Compound  Symmetry  System  Method  γ_surf [J m-2]
Rh2PtSn(101) slab  P4/mmm  -  ML-r²SCAN  1.79
Ce2Ru3Ir3S4  P6/mmm  (11-22) surface  ML-r²SCAN  1.29